Predictions of a model fitted to DFT

At the ML-r2SCAN shifted to the HSE06 gap level, Ca3ZnRhO6 (C2/c) shows an onset of direct absorption at 10 per μm of 1.53 eV.

According to ML-hybrid DFT (HSE06), NaLiCeSe3 (Pnma) has a predicted least direct gap with spin-orbit coupling of 1.61 eV.

According to ML-DD-r2SCANH with spin-orbit coupling, Ag2BeSiSe4 (I-4) has an excess of the least direct gap over the band gap by DD-r2SCANH of 0.013 eV.

At the ML-DFT (r2SCAN) level, CdLa2OsO6 (P21/c) shows a zero point energy of 52.7 meV/atom.